Surrogate-model predictions for materials that may not exist:

With ML-r2SCAN, we obtain for amorphous Si66Al34 oxynitride with 40% N (remark: a learned potential made the glass) an estimated gap with tail states of 3.59 eV.
With ML-r2SCAN, we obtain for Sc6NiZn5 (Cmmm) an estimated band gap of 0.00 eV.
Calculations on Sr$_{2}$Sn (001) contacted by Os (10$\bar{1}$1) with ML-r2SCAN+rVV10 with HSE06 band edges (remark: this method failed a lab check) yield an electron barrier of 0.28 eV.
With ML-r2SCAN, we obtain for tetragonal Zn$_{6}$Fe$_{17}$Ge$_{9}$O$_{48}$ (P4/n, no. 85) a shear modulus of 67 GPa.
Calculations on orthorhombic La$_{3}$Sn$_{4}$ (Cmcm, no. 63) with ML-r2SCAN yield a bulk modulus of 56 GPa.
With ML-r2SCAN+rVV10 with HSE06 band edges, we obtain for Na$_{3}$OCl (110) contacted by Al (111) (remark: this method failed a lab check) an electron barrier of 1.93 eV.
Calculations on the (100) surface plane of tetragonal MgIn$_{2}$SiAs$_{4}$ (I4/mcm, no. 140) with ML-RPBE yield an adsorption energy of CO by RPBE of -0.30 eV.
With ML-r2SCAN+U, we obtain for monoclinic S$_{2}$MnO(PO$_{4}$)$_{2}$ (C2/c, no. 15) (remark: without LO-TO splitting) a highest zone-center phonon of 1390 cm⁻¹.
With ML-r2SCAN+rVV10 with HSE06 band edges, we obtain for a TaC (100) contact to single-layer ZrS$_{3}$ (remark: this method failed a lab check) an electron barrier of 0.01 eV.
Calculations on GaAs0.3125P0.6875/GaAs0.125P0.875 on In0.3125Ga0.6875Sb(001) with ML-HSE06+SOC (remark: this method failed a lab check) yield an electron barrier from the first layer into the second of -0.02 eV.
Calculations on the (112) surface plane of tetragonal Mn$_{2}$CdSnSb$_{4}$ (I$\bar{4}$2m, no. 121) with an ML model of the study of adsorption in HSE06+D4 (starting from r2SCAN+rVV10's structures) yield an adsorption energy of O by HSE06+D4 of 0.61 eV.
With ML-HSE06, we obtain for orthorhombic aluminium antimonide (Pbam, no. 55) an electronic permittivity of 9.9.
Calculations on the (103) surface plane of tetragonal bismuth oxyselenide (I4/mmm, no. 139) (from the bulk band edges) with ML-r2SCAN yield an ionization energy of 5.06 eV.
With ML-r2SCAN+rVV10, we obtain for triclinic C$_{15}$H$_{18}$O$_{2}$ (P$\bar{1}$, no. 2) a hole mass of 10.0 m_e.
With ML-r2SCAN, quasi-harmonic to first order, we obtain for orthorhombic MgOs$_{2}$Zn$_{5}$ (Amm2, no. 38) a mean linear thermal expansion at 300 K by r2SCAN of 12.2 10⁻⁶/K.
With ML-r2SCAN+rVV10 with HSE06 band edges, we obtain for S vacancy in Zn4Te3S (P-43m) (in the growth that favours it most) (remark: further charges may be stable) a formation energy with Fermi level in mid gap of 1.87 eV.